Crystal	Space group	Functional	Predicted band gap in the presence of spin-orbit coupling [eV]
Co$_2$F$_{11}$K$_4$Mg	P2$_1$, #4	ML-r2SCAN+U	1.25